{"formula": "In2PtGeS5", "sg": "Cmcm", "xc": "ML-r²SCAN+rVV10", "valence-band separation Ev1 − Ev2 [eV]": 0.139}